Surrogate-model predictions

ML-r2SCAN+rVV10 gives SrGa<sub>4</sub> (112) on a NbP (101) substrate an ideal work of separation (W<sub>sep</sub>) of 2 J/m². ML-r2SCAN+rVV10 predicts that Hf (0001) on an AlN (11-20) substrate (remark: this method failed a lab check: work of separation) has an ideal work of separation (W<sub>sep</sub>) of 2.8 J/m². ML-r2SCAN+rVV10 predicts that TaP (101) on a Pb<sub>3</sub>O<sub>4</sub> (100) substrate (remark: this method failed a lab check: work of separation) has an ideal work of separation (W<sub>sep</sub>) of 2.6 J/m². ML-r2SCAN+rVV10 gives I4/mmm In(101) on Im-3m Na(100) an ideal work of separation (W<sub>sep</sub>) of 0.8 J/m². ML-r2SCAN+rVV10 predicts that Na<sub>2</sub>Te (111) on a PbI<sub>2</sub> (0001) substrate has an ideal work of separation (W<sub>sep</sub>) of 0.2 J/m². ML-r2SCAN+rVV10 predicts that 1T'-MoTe<sub>2</sub> (001) on a Ga (111) substrate has an ideal work of separation (W<sub>sep</sub>) of 0.6 J/m². ML-r2SCAN+rVV10 predicts that Pbcn FeAl3Si2(100) on R-3m RbSmS2(10-14) (remark: this method failed a lab check: work of separation) has an ideal work of separation (W<sub>sep</sub>) of 0.8 J/m². ML-r2SCAN+rVV10 gives Pd<sub>2</sub>Si (11-21) on a BeSiN<sub>2</sub> (100) substrate (remark: this method failed a lab check: work of separation) an ideal work of separation (W<sub>sep</sub>) of 2.6 J/m². ML-r2SCAN+rVV10 gives 1T'-MoTe<sub>2</sub> (001) on a V<sub>2</sub>GaC (0001) substrate an ideal work of separation (W<sub>sep</sub>) of 2.1 J/m². ML-r2SCAN+rVV10 gives Pnnm CaBr2(010) on F-43m InSb(100) an ideal work of separation (W<sub>sep</sub>) of 0.3 J/m². ML-r2SCAN+rVV10 gives RbBr (100) on a Ca<sub>2</sub>Sn (100) substrate an ideal work of separation (W<sub>sep</sub>) of 0.6 J/m². ML-r2SCAN+rVV10 gives hexagonal La (0001) on a Ni (111) substrate an ideal work of separation (W<sub>sep</sub>) of 3.6 J/m². ML-r2SCAN+rVV10 gives SrNb<sub>4</sub>O<sub>6</sub> (001) on a Ba<sub>2</sub>ZnO<sub>3</sub> (001) substrate (remark: this method failed a lab check: work of separation) an ideal work of separation (W<sub>sep</sub>) of 1.3 J/m². ML-r2SCAN+rVV10 gives Pmc21 AlInN2(010) [wurtzite (10-10)] on Fm-3m Li2O(111) an ideal work of separation (W<sub>sep</sub>) of 1.4 J/m². ML-r2SCAN+rVV10 predicts that R-3m GaGeTe(0001) on Fm-3m LiCl(100) has an ideal work of separation (W<sub>sep</sub>) of 0.2 J/m². ML-r2SCAN+rVV10 gives NiB (111) on a RhTe (10-10) substrate an ideal work of separation (W<sub>sep</sub>) of 0.8 J/m². ML-r2SCAN+rVV10 predicts that V<sub>3</sub>Si (110) on a BAs (110) substrate (remark: this method failed a lab check: work of separation) has an ideal work of separation (W<sub>sep</sub>) of 4.3 J/m². ML-r2SCAN+rVV10 predicts that P63/mmc Nb4AlC3(0001) on P4/mmm MnPd(101) has an ideal work of separation (W<sub>sep</sub>) of 3.8 J/m². ML-r2SCAN+rVV10 gives NdPt<sub>2</sub> (111) on an AgCoO<sub>2</sub> (0001) substrate (remark: this method failed a lab check: work of separation) an ideal work of separation (W<sub>sep</sub>) of 3.5 J/m². ML-r2SCAN+rVV10 gives AlB<sub>2</sub> (10-11) on a Na (100) substrate an ideal work of separation (W<sub>sep</sub>) of 1.2 J/m². ML-r2SCAN+rVV10 gives NdMg<sub>2</sub> (111) on a Na<sub>2</sub>PtO<sub>2</sub> (011) substrate (remark: this method failed a lab check: work of separation) an ideal work of separation (W<sub>sep</sub>) of 1.2 J/m². ML-r2SCAN+rVV10 gives the Co (0001)/Li<sub>2</sub>O (110) interface (remark: this method failed a lab check: a work of adhesion's change between two substrates) a separation work of 1.3 J/m². ML-r2SCAN+rVV10 gives LiNbO<sub>2</sub> (0001) on a BaTiF<sub>6</sub> (01-12) substrate an ideal work of separation (W<sub>sep</sub>) of 0.7 J/m². ML-r2SCAN+rVV10 predicts that TiSe<sub>2</sub> (0001) on a SrO (100) substrate (remark: this method failed a lab check: work of separation) has an ideal work of separation (W<sub>sep</sub>) of 0.5 J/m².